Estimates, from a fitted model

# ML-estimated bandgap [eV]; ML-estimated characteristic Debye temperature [K]; ML-estimated bulk modulus K [gigapascals]; ML-estimated volume per atom [Å³]; ML-estimated high-frequency dielectric constant
TlInO2: 2.38, 240, 86, 15.90, 5.8
InP0.85Sb0.15: 0.99, 280, 65, 26.6, 11
Sc0.2In0.8N: 1.75, 410, 136, 14.77, 6.2
BeBFO2: 8.68, 700, 69, 9.59, 2.3
Nd1.9Gd0.1MnNiO6: 1.56, 430, 169, 11.41, 5.4
KNdGeS4: 3.16, 220, 26.6, 25.9, 4.9
TbBiMo2O9: 2.86, 310, 77, 14.58, 4.6
MgLi2Nb1.6Ta0.4O7: 4.03, 530, 123, 10.63, 4.2
Al2Ge4O11: 5.56, 430, 56, 13.25, 2.8
NaCuS: 1.90, 320, 47.5, 17.22, 5.8
Sn2SbS1.86Se0.14I3 [Cmcm]: 1.57, 150, 20.5, 33.0, 9
K2Zn2SiSe4S: 3.05, 210, 27.7, 26.0, 4.6
ZnEr2Se4: 1.89, 220, 63, 26.1, 6.1
Li0.85Ag0.15I [Fm-3m]: 4.59, 160, 18.7, 29.7, 3.7
LiNbY0.0074Ce0.0002O3: 3.90, 530, 122, 10.62, 5.0
ZnBiBrO2: 3.00, 210, 48.4, 18.82, 4.7
NbAg3Se4: 2.05, 160, 23.1, 27.5, 5.5
Fe3MnTe4: 0.67, 170, 29.0, 23.4, 12
Sn0.35Te0.1Pb0.9Se0.65: 0.32, 160, 42.3, 29.5, 23
SiNF: 6.93, 640, 69, 11.81, 2.8
Rb3Er(AsO4)2 [P-3m1]: 5.28, 310, 48.9, 17.14, 2.8
SbGaO3 [R-3c]: 3.48, 320, 46.6, 14.38, 4.2
Al0.61Ga0.39P: 2.40, 480, 88, 20.5, 8
Rb0.11Cs0.89PbI3: 1.85, 100, 11.9, 45.8, 5.1